Surrogate-model predictions

1. R-3m GaGeTe(0001) on Fm-3m K2Pt(111): estimated r2SCAN+rVV10 ideal work of separation 0.3 J m⁻²